Estimated by a model fitted to DFT

inverse perovskite Ti₃InN(111) on a β-Ta₂N(0001) substrate by ML-predicted r²SCAN+rVV10 -> work of separation 5.1 J/m²
rhombohedral Pt₂Te₃(0001) on a trigonal MgO₂H₂(0001) substrate by ML-predicted r²SCAN+rVV10 (remark: this method failed a lab check: work of separation) -> work of separation 0.2 J/m²
cubic K₂SnCl₆(110) on a cubic TiCoSb(110) substrate by ML-predicted r²SCAN+rVV10 -> work of separation 1.5 J/m²
cubic YPt₃(110) on a TiSi₂(001) [Fddd] substrate by ML-predicted r²SCAN+rVV10 -> work of separation 4.7 J/m²